Estimated by a model fitted to DFT

{"formula": "GaN (gallium nitride)", "case": "Cl substituting for N paired with Cl substituting for N (Cl_N–Cl_N)", "xc": "ML-estimated HSE", "binding energy Eb for EF = Ev + Eg/2 (energy cost of separating the pair) [eV]": -1.54}
{"formula": "ferroelectric orthorhombic hafnia", "case": "Sr substituting for Hf paired with Ni at an interstitial site (Sr_Hf–Niᵢ)", "xc": "ML-HSE", "binding energy Eb for Sr_Hf²⁻ + Niᵢ²⁻ ⇌ (Sr_Hf-Niᵢ)⁴⁻ (energy cost of separating the pair) [eV]": -0.02}